Estimated by a model fitted to DFT

HfO2 (Pca21), nearest-neighbor pair of lutetium substituting for hafnium and an As_O substitution; ML-predicted HSE06 (remark: shallow levels aren't counted); 0/-2 level below the conduction band minimum 3.3 eV